Predictions of a model fitted to DFT for real and hypothetical materials

We ran ML-r²SCAN+rVV10 with HSE06 band edges on Fm-3m SrO(100) on Fm-3m CsF(100), fit 2 and found that its valence offset (film less substrate) is 3.0 eV.